Learned estimates of DFT results for materials that may not exist

According to an ML model of the study of adsorption in HSE06 (starting from r²SCAN's structures), the (111) surface of Zr2Pd9Ga (space group P4/mmm) has an adsorption energy E_ads of O at the HSE06 level of -0.1 eV. At the ML-r²SCAN with HSE06 band edges level, Bi on Sr's site in SrBi2O4 (space group C2/c) (in the growth that favours it most) (remark: further charges may be stable) shows a formation energy for EF in the middle of the band gap of -0.3 eV. At the ML-r²SCAN level, amorphous SiO2/HfO2 with an oxide layer of Pm (remark: a learned potential made the glass; this method failed a lab check; the HfO2 is largely crystalline) shows a threshold voltage shift of -0.55 V. According to ML-r²SCAN with HSE06 band edges, HfGa3 on top of AlP(110) (remark: this method failed a lab check) has an Ec − EF at the interface of 0.7 eV. At the ML-r²SCAN+D3 level, amorphous S-Se-As (33 at.% Se and 26 at.% As, balance S) (remark: a learned potential made the glass) shows an energy of formation of 0.0 eV/atom. At the ML-r²SCAN+rVV10 level, HgZnSiS4 (space group I-4, no. 82) shows a me* of 0.3 m_e. According to ML-r²SCAN, RhSn2 on Si(001), with segregated B has an areal energy density of the interface of 0.9 J m⁻². At the ML-HSE level, tantalum platinum sulfide (Ta2Pt3S8) (space group Pbam, no. 55) shows a predicted electronic band gap of 1.3 eV.